Estimated by a model fitted to DFT

compound; symmetry; system; functional; migration barrier [eV]
As2GaIn; P-4m2, no. 115; F_i migration, ordered zinc-blende, singly positive; ML-predicted DFT-HSE06; 1.36
ZnO; P63mc; P migration by the interstitial mechanism, wurtzite, charge -1; ML-predicted DFT-r2SCAN; 1.12